Calculated results with some random noise added

Compound & Space group & System & Theory & Remark & Result \\
\hline
fcc Pt & - & mobile interstitial N & approximate r2SCAN & - & migration energy (in all three dimensions) 1.88 eV \\
garnet Y3Al5O12 & - & +4 state of the C interstitial & approximate HSE06 & - & long-range migration barrier (in all three dimensions) 2.43 eV \\
GeO2 & - & Sb interstitial [+3], rutile & approximate HSE06 & - & migration barrier (in all three dimensions) 2.48 eV \\
SiC & - & O_Si with a neighbouring V_Si, q = -2, 3C, unpaired electrons: 2 & approximate r2SCAN & If the spin changes on the way, to 0 unpaired electrons, the barrier in r2SCAN could be as low as 6.79 eV; If the spin changes on the way, to 0 unpaired electrons, the barrier in HSE06 could be as low as 6.85 eV; In r2SCAN, in the smaller cell, this record's own spin lies at only 7.41 eV at the highest saddle of the path with 0 unpaired electrons & long-range migration barrier (in all three dimensions) 7.98 eV \\
WSe2 & P63/mmc & migration of interstitial C, bulk 2H, charge 0 & approximate HSE06 & - & migration barrier (within the (0 0 1) plane) 1.88 eV \\
SnO2 & P42/mnm & Ca in interstitial configuration carrying total charge +2, rutile & approximate r2SCAN & - & migration barrier (along [0 0 1]) 0.28 eV \\
rutile TiO2 & - & He(i) carrying total charge 0 & approximate r2SCAN & - & rate-limiting migration barrier (along [0 0 1]) 0.29 eV \\
CdTe & F-43m & In on Cd moving with a neighbouring V_Cd in charge state -1, zinc-blende & approximate HSE06 & - & energy barrier for diffusion (excluding formation) (in all three dimensions) 1.43 eV \\
Si3N4 & P63/m & As atom at an interstitial site carrying total charge -1, β-phase & approximate HSE06 & - & energy barrier for diffusion (excluding formation) (along [0 0 1]) 0.33 eV \\
Al2O3 & R-3c & gallium migration by the interstitial mechanism, corundum, charge +3 & approximate r2SCAN & - & migration barrier (in all three dimensions) 2.02 eV \\
SrTiO3 & I4/mcm & +2 state of Cr on interstitial sites, tetragonal, unpaired electrons: 4 & approximate HSE06 & The search reached its limit of time before it had tried every likely hop, so a lower path is likelier than usual; The lowest form's or the saddle's largest moves, in the smaller cell and then in HSE06, add up to over 0.8 Å, so HSE06's value is less sure & migration barrier (in all three dimensions) 2.05 eV \\
monoclinic HfO2 & - & Co interstitial with charge 0, unpaired electrons: 1 & approximate HSE06 & - & migration barrier (within the (1 0 0) plane) 1.97 eV \\